Surrogate-model predictions

formula & symmetry & case & theory & remark & result \\
\hline
crystalline InGaZnO4, with Ga and Zn ordered in rows & - & Si_Zn substitution beside Ca replacing a Ga atom & ML-estimated HSE06 & shallow levels aren't counted & transition level above valence band (+2/+1) 0.02 eV \\
monoclinic ZrO2 & P21/c & N on O's site next to interstitial vanadium (V, which isn't a vacancy) & ML-estimated HSE & shallow levels aren't counted & charge-state transition level (0/-) referenced to the VBM 4.46 eV \\
wurtzite GaN & - & interstitial Ga next to interstitial Mn & ML-predicted HSE06 & shallow levels aren't counted & E(+5/+4) − E_VBM 0.56 eV \\
cubic BN & - & carbon at a boron site paired with substitutional gallium on the boron sublattice & estimated HSE06 & shallow levels aren't counted & ε(0/-1) above the valence band maximum 4.92 eV \\
low quartz (SiO2) & - & phosphorus at an oxygen site next to a nitrogen interstitial & ML-HSE06 & shallow levels aren't counted & thermodynamic charge transition level (-1/-2) from the valence band 5.81 eV \\
4H-SiC & - & B_C-Cl_i complex & surrogate HSE06 & shallow levels aren't counted & transition level above valence band (0/-2) 3.12 eV \\
germanium & - & As_Ge-Pd_Ge pair & ML-predicted HSE06 & shallow levels aren't counted & +1/0 level relative to the VBM 0.19 eV \\
α-Al2O3 & - & La_Al-Cu_i pair & ML-HSE06 & shallow levels aren't counted & transition level above valence band (+1/-1) 7.01 eV \\
α-quartz GeO2 & P3121 & As_O-Na_Ge pair & ML-predicted HSE06 & shallow levels aren't counted & location of ε(0/-1) above the valence band edge 3.28 eV \\
bixbyite In2O3 & - & complex of Mg replacing an In atom and Na at an In site & estimated HSE06 & shallow levels aren't counted & position of the +1/0 level above the VBM 0.42 eV \\
bulk 2H-MoS2 & - & complex of a Re_Mo substitution and a K atom at an interstitial site & ML-estimated HSE06 & shallow levels aren't counted & +2/+1 ionization level above the VBM 0.63 eV \\
wurtzite AlN & P63mc & N interstitial immediately neighbouring Li at a site normally held by Al & estimated HSE06 & shallow levels aren't counted & location of ε(-2/-3) above the valence band edge 4.35 eV \\
rock-salt MgO & - & Ge_Mg substitutional defect and Na at a site normally held by Mg on neighbouring sites & ML-predicted HSE06 & shallow levels aren't counted & (-2/-3) level measured from the valence band maximum 6.54 eV \\
monoclinic HfO2 & - & H_i-Na_i complex & ML-HSE06 & shallow levels aren't counted & +2/0 thermodynamic level (from VBM) 3.74 eV \\
diamond & - & interstitial Be next to interstitial Mn & surrogate HSE06 & shallow levels aren't counted & +3/+2 level relative to the VBM 0.48 eV \\
SiGe, ordered as zinc blende (the real alloy is random) & - & sodium at a germanium site beside nitrogen replacing a germanium atom & ML-estimated HSE06 & shallow levels aren't counted & E(-1/-2) − E_VBM 0.93 eV \\
wurtzite ZnO & - & As on O's site next to Te on O's site & ML-estimated HSE06 & shallow levels aren't counted & +1/0 ionization level above the VBM 1.32 eV \\
diamond cubic Si & Fd-3m & As_Si-Co_i complex & estimated HSE06 & shallow levels aren't counted & +1/0 ionization level above the VBM 0.85 eV \\
rutile TiO2 & - & single W atom replacing Ti next to the Si_O substitutional defect & ML-HSE06 & shallow levels aren't counted & ε(+2/+1) above the valence band maximum 2.61 eV \\
ZrSiO4 & I41/amd & Ag on Si's site next to Sn on Zr's site & ML-HSE06 & shallow levels aren't counted & ε(0/-1) referenced to the valence band edge 1.44 eV \\
rutile SnO2 & - & nearest-neighbour configuration of Zr occupying one Sn site and the Sn monovacancy & ML-estimated HSE06 & shallow levels aren't counted & transition level above valence band (0/-1) 1.83 eV \\
zinc-blende InP & - & Mo_In substitutional defect directly beside the O_i defect & ML-HSE06 & shallow levels aren't counted & +2/+1 thermodynamic level (from VBM) 0.42 eV \\